Estimates for ideal, clean interfaces

Ta2B (211) deposited on YZn (100) by estimated r2SCAN+rVV10 → work of interfacial separation 3.37 J/m²
Hf5Te4 (100) deposited on TiPtGe (110) by estimated r2SCAN+rVV10 (remark: this method failed a lab check: work of separation) → work of interfacial separation 1.51 J/m²
AgMg (110)–CaO (110) (rock salt structure) interface by estimated r2SCAN+rVV10 (remark: this method failed a lab check: a work of adhesion's change between two substrates) → work of separation (WoS) 1.46 J/m²
TaVO5 (100) deposited on tetragonal HfO2 (001) by estimated r2SCAN+rVV10 → work of interfacial separation 0.44 J/m²
ZrTe (10-10) deposited on Cu2CdSnS4 (001) by estimated r2SCAN+rVV10 (remark: this method failed a lab check: work of separation) → work of interfacial separation 0.53 J/m²
IrO2 (101) deposited on Ta2GaC (0001) by estimated r2SCAN+rVV10 → work of interfacial separation 5.8 J/m²
P63/mmc Ru(0001) on R-3m Sb2Te3(0001) by estimated r2SCAN+rVV10 (remark: this method failed a lab check: work of separation) → work of interfacial separation 1.99 J/m²
Zr (0001)–TiSi-terminated Ti5Si3 (0001) (Mn5Si3 structure) interface by estimated r2SCAN+rVV10 (remark: this method has passed no lab check, and failed one on pairs that react) → work of separation (WoS) 3.6 J/m²